Estimated by a model fitted to DFT

compound, method, remark, W_sep [J m⁻²]
rock-salt HoS (100)/cubic CdSe (100) stack, ML-estimated r2SCAN+rVV10, this method failed a lab check: work of separation, 0.94